{"compound": "cubic BP(110) deposited on orthorhombic ZnSiN2(100)", "method": "ML-r2SCAN+rVV10 with HSE06 band edges", "valence band offset ΔEv (positive if lower in the substrate) [eV]": 2.13}
{"compound": "CdHf/amorphous SiO2", "method": "ML-r2SCAN", "remark": "a learned potential made the glass; this method failed a lab check", "WF_eff [eV]": 3.70}